# Predictions of a model fitted to DFT for possibly hypothetical materials (not first-principles results)

Formula  Space group  System  Theory  Remark  Result
a-HfO2 with a CoAg metal gate  -  -  ML-r2SCAN  a learned potential made the glass; this method failed a lab check  effective work function 4.1 eV
a-SiO2 with a crystalline HfW metal gate  -  -  ML-r2SCAN  a learned potential made the glass  unrelaxed work of separation 3.2 J/m²
Cu2CSe3  Imma  C migration by the vacancy mechanism, path: the easiest  ML-r²SCAN on a learned potential's paths  -  migration barrier 1.2 eV
Mg2ZnSe2S  Cmc21, no. 36  Ni-on-Zn substitution  ML-DD-RSH-CAM  further charges may be stable  transition level above valence band (+1/0) 0.9 eV
MgGaB4  P6/mmm  (10-13) surface  ML-r²SCAN+rVV10  -  surface energy 2.0 J/m²
AgSi2P3  Cc, no. 9  C-on-P substitution  ML-DD-RSH-CAM  further charges may be stable  transition level above valence band (0/-1) 0.1 eV
Ni6RhZn intermetallic  C2/m, no. 12  -  ML-r2SCAN  -  plasma frequency 4.8 eV
TaN(110)–monolayer GeS interface  -  -  ML-r²SCAN+rVV10  -  unrelaxed work of separation 4.0 J/m²